Approximate values: calculated results with some random noise added.

Checked the approximate r²SCAN unrelaxed interfacial separation energy per unit area for the crystalline ZrN/a-HfSiO4 interface (remark: a learned potential made the glass) and got 1.24 J/m².
Approximate r²SCAN unrelaxed interfacial separation energy per unit area for the Mo3Al/a-SiO2 interface (remark: a learned potential made the glass): 1.15 J/m².
With the approximate r2SCAN+rVV10 functional, the unrelaxed separation energy per unit area for a Zn(0001) contact to single-layer phosphorene works out to 0.2 J/m².
Approximate r²SCAN puts the unrelaxed interfacial separation energy per unit area for the crystalline WZr/a-HfO2 interface, with 7 interfacial O atoms per nm² (remark: a learned potential made the glass) at 2.9 J/m².
For monolayer GaTe on Co(10-10), the approximate r2SCAN+rVV10 unrelaxed separation energy per unit area is 1.52 J/m².
For a Cr(100) contact to single-layer α-In2Se3 (tetrahedral In down) (remark: the sheet didn't stay whole), approximate r2SCAN+rVV10 gives the unrelaxed separation energy per unit area as 5.79 J/m².
Within approximate r2SCAN+rVV10, the unrelaxed separation energy per unit area for monolayer MoS2 on TiTe2 comes to 0.28 J/m².
The predicted unrelaxed interfacial separation energy per unit area for Ti3Co on amorphous SiO2 (remark: a learned potential made the glass), using approximate r²SCAN, is about 3.02 J/m².
The approximate r²SCAN result for the unrelaxed interfacial separation energy per unit area of the Bi3Lu/a-HfO2 interface (remark: a learned potential made the glass) is about 1.40 J/m².
The approximate r²SCAN unrelaxed interfacial separation energy per unit area for crystalline Zr3WC4 on amorphous Al2O3 with 7 O/nm² between them (remark: a learned potential made the glass) is 1.49 J/m².
Based on approximate r2SCAN+rVV10, the unrelaxed separation energy per unit area for a HfTe2 contact to single-layer ZrSe2 is estimated at about 0.2 J/m².
Modelling monolayer MoSe2 on Ag(111) with approximate r2SCAN+rVV10, one finds that the unrelaxed separation energy per unit area is about 0.6 J/m².
Applied to the Al3W/a-HfSiO4 interface (remark: a learned potential made the glass), approximate r²SCAN gives the unrelaxed interfacial separation energy per unit area as about 0.7 J/m².
Approximate r²SCAN unrelaxed interfacial separation energy per unit area for the Sn3Rh/a-ZrO2 interface (remark: a learned potential made the glass): 0.6 J/m².
Approximate r²SCAN predicts the unrelaxed interfacial separation energy per unit area for the crystalline NbWC2/a-HfO2 interface (remark: a learned potential made the glass) to be about 1.91 J/m².
